At the ML-r2SCAN meta-GGA level, LaMg$_2$Ag in P4/mmm shows a Drude plasma frequency of 4.24 eV.
At the ML-HSE06 hybrid DFT level, the (001) surface of Li5FeF8 in Cmmm (from the bulk band edges) shows a VBM depth below vacuum of 8.72 eV.
At the ML-r2SCAN+rVV10 level, ML tin disulfide in contact with copper(111) shows an ideal work of separation (unrelaxed) of 1.96 J/m².
At the ML-HSE06 hybrid DFT level, C$_2$FeO$_4$ in I4/m shows an estimated bandgap energy of 3.62 eV.
According to ML-r2SCAN meta-GGA, Cu$_2$TaBi in Pmmn has a modulus of rigidity (G) of 27.3 GPa.
According to ML-r2SCAN+rVV10, melt-quenched amorphous P$_{21.2}$Si$_{8.6}$O$_{70.2}$ (remark: a learned potential made the glass) has an elastic modulus of 55 GPa.
According to ML-r2SCAN+rVV10, Mg3ZnBr8 in R-3m has an estimated bandgap energy of 3.92 eV.
According to ML-HSE06 hybrid DFT, Ca5TeSe4 in I4/m has an ion-clamped dielectric constant of 5.14.
According to ML-r2SCAN meta-GGA, Au$_4$In$_2$AlSn$_3$ in P$\bar{6}$ has a modulus of rigidity (G) of 18.8 GPa.
At the ML-r2SCAN+rVV10 with HSE06 band edges level, magnesium bismuthate (100) (P4$_2$/mnm) grown on indium oxide (100) (Ia$\bar{3}$) shows a valence band offset ΔE$_v$ (positive if lower in In$_2$O$_3$) of -0.30 eV.
According to ML-r2SCAN meta-GGA, TbBr$_4$ in C2/m has a formation energy per atom of -1.69 eV/atom.
According to ML-r2SCAN+rVV10, monolayer h-BN on Mo(100) has an ideal work of separation (unrelaxed) of 1.50 J/m².
According to ML-r2SCAN+U, Ni$_2$TiO$_4$ in Fd$\bar{3}$m (remark: without LO-TO splitting) has an ω$_{max}$(Γ) of 768 cm⁻¹.
At the ML-r2SCAN meta-GGA level, La$_2$RhZn$_6$ in C2/m shows an estimated bandgap energy of 0.00 eV.
At the ML-r2SCAN meta-GGA level, Ba$_8$PdAs$_2$ in C2/m shows a bulk modulus B of 12.1 GPa.
According to ML-r2SCAN and HSE06, ZnGeF4 in P21 has an ion-clamped dielectric constant of 2.50.